Machine-learning estimates, not calculations

crystal; functional; work of separation W_sep [J m-2]
R-3m MgAl2Se4(0001) on Pnma Sr3SiO(100); ML-predicted r²SCAN+rVV10; 0.5
film of HfSi2(010) on LaMg3(110); ML-predicted r²SCAN+rVV10; 2.5